Predictions of a model fitted to DFT for possibly hypothetical materials (not calculations).

Sb8Ru3O8 (C2/m) / ML-r²SCAN / estimated band gap Eg 0.14 eV